Estimates, from a fitted model

For each compound: ML-estimated enthalpy of formation [eV per atom]; ML-estimated bulk modulus [GPa]
Mn3Nb7: -0.05, 201
CeTi₄: -0.01, 77
InBi3: -0.05, 39.2
Cs5Ru2Cl11: -1.65, 14.1
I₆SbBi₂Cl₃: -0.55, 13.8
ZrTi₂O₆: -3.43, 173
Sr₃W₂O₇: -2.74, 148
K3PtBr5: -1.46, 12.9
Nb₅Al₂.₇₆Tl₀.₂₄: -0.28, 163
Hg₂Pt₆: -0.03, 213
SmCo0.94V0.06O2.982: -2.65, 182
GaOF: -2.61, 128
Lu2TiO5: -3.69, 145
K4Sb2S7: -0.89, 16.0
GdSc₂: -0.13, 49.4
LaAg3Cl6: -1.48, 33.1